Estimated by a model fitted to DFT

B-ended TaB2(0001)/Ni(111) interface
functional: estimated r2SCAN+rVV10
remark: this method has passed no lab check, and failed one on pairs that react
work of separation: 4.4 J/m²

SrSn2As2(0001)/BaSnF6(11-20) junction
functional: estimated r2SCAN+rVV10
remark: this method failed a lab check: work of separation
work of separation: 0.3 J/m²

Sr2Ge(001)/KBrO3(11-20) junction
functional: estimated r2SCAN+rVV10
work of separation: 1.1 J/m²

I-42d CuAlS2(110) on Fm-3m BaF2(110)
functional: estimated r2SCAN+rVV10
work of separation: 0.7 J/m²